Values estimated by a neural network for materials that may not exist.

amorphous Si90Sr5Ir5 oxide by ML-r²SCAN (remark: a learned potential made the glass) => static dielectric constant ε0 4.6
melt-quenched amorphous MgO–TeO2 (56 mol% MgO, 44 mol% TeO2) by ML-r²SCAN (remark: a learned potential made the glass) => static dielectric constant ε0 14
melt-quenched amorphous WO3–Y2O3 (96.9 mol% WO3, 3.1 mol% Y2O3) by ML-r²SCAN (remark: a learned potential made the glass) => static dielectric constant ε0 11
melt-quenched amorphous TiO2-ZrO2 (molar ratio 54:46) by ML-r²SCAN (remark: a learned potential made the glass) => static dielectric constant ε0 27